Task: estimate the ML-r2SCAN result for Mo2Pd3Pt4 (No. 12).
Answer: plasma frequency 3.5 eV

Task: estimate the ML-r2SCAN result for AlCu2PTa2Zn6 (No. 187).
Answer: plasma frequency 3.8 eV

Task: estimate the ML-r2SCAN result for LiRuIrC2 (I-4m2).
Answer: plasma frequency 4.0 eV

Q: What does ML-r2SCAN give for LaNd2SrY4 (No. 63)?
A: The plasma frequency is 1.8 eV.

Q: What does ML-r²SCAN, from the Fermi surface give for CClGd2 (No. 166)?
A: The mean plasma frequency is 3.1 eV.

Q: What does ML-r2SCAN give for Y2RhGa3 (P63/mmc)?
A: The plasma frequency is 2.7 eV.

Q: What does ML-r2SCAN give for MgMn4S8 (F-43m)?
A: The plasma frequency is 1.9 eV.

Task: estimate the ML-r2SCAN result for Ca2Pd3Si4Zn (No. 115).
Answer: plasma frequency 5.4 eV

Q: What does ML-r2SCAN give for HfTi4Zn5 (No. 123)?
A: The plasma frequency is 2.1 eV.

Task: estimate the ML-r2SCAN result for Re2N (P-31m).
Answer: plasma frequency 5.1 eV

Q: What does ML-r2SCAN give for CuNiP2Sr (No. 119)?
A: The plasma frequency is 4.3 eV.

Task: estimate the ML-r2SCAN result for FeMnTa6 (No. 139).
Answer: plasma frequency 4.7 eV

Q: What does ML-r²SCAN+rVV10 give for La6P2Sb3Sn (No. 12)?
A: The plasma frequency is 2.0 eV.

Task: estimate the ML-r2SCAN result for Cr3PtSi5Sn2 (No. 65).
Answer: plasma frequency 2.8 eV

Task: estimate the ML-r2SCAN result for Ca4GaGe2Au3 (P2/m).
Answer: plasma frequency 3.4 eV

Task: estimate the ML-r2SCAN result for Al3BeFe2 (No. 227).
Answer: plasma frequency 1.8 eV

Q: What does ML-r²SCAN+rVV10, from the Fermi surface give for Hf2RbS4 (No. 38)?
A: The mean plasma frequency is 2.6 eV.

Task: estimate the ML-r2SCAN result for In2Pt2Zn (No. 164).
Answer: plasma frequency 6.3 eV

Q: What does ML-r²SCAN+rVV10 give for AsS3Sc16Se15 (No. 139)?
A: The plasma frequency is 3.3 eV.

Task: estimate the ML-r2SCAN result for CaGa2Sn4 (No. 10).
Answer: plasma frequency 4.6 eV

Task: estimate the ML-r2SCAN result for PSb2Sc4Se (No. 10).
Answer: plasma frequency 3.5 eV

Q: What does ML-r2SCAN give for Ca5FeZn4 (No. 123)?
A: The plasma frequency is 4.4 eV.

Task: estimate the ML-r2SCAN result for Be3Co3In5Mg2Ni12 (No. 12).
Answer: plasma frequency 3.6 eV

Task: estimate the ML-r²SCAN+rVV10 result for Ba5NdSe6 (No. 12).
Answer: plasma frequency 2.4 eV

Q: What does ML-r2SCAN give for HgNa2Sn (No. 63)?
A: The plasma frequency is 2.0 eV.

Task: estimate the ML-r²SCAN+rVV10, from the Fermi surface result for Ba2Cu4Sc2Si (No. 11).
Answer: mean plasma frequency 2.2 eV

Task: estimate the ML-r2SCAN result for Au4BiSn3Tb2 (No. 115).
Answer: plasma frequency 3.8 eV

Q: What does ML-r2SCAN give for Al17Pt2Rh7V7Y2 (No. 1)?
A: The plasma frequency is 1.6 eV.

Q: What does ML-r2SCAN give for AuLa2Pd (No. 11)?
A: The plasma frequency is 4.1 eV.

Q: What does ML-r2SCAN give for Al4LaRh2Ru (No. 166)?
A: The plasma frequency is 3.7 eV.

Q: What does ML-r2SCAN give for RhSbSi (No. 14)?
A: The plasma frequency is 2.7 eV.

Task: estimate the ML-r2SCAN result for Al2Ir14Mg7Se7Y (No. 58).
Answer: plasma frequency 2.5 eV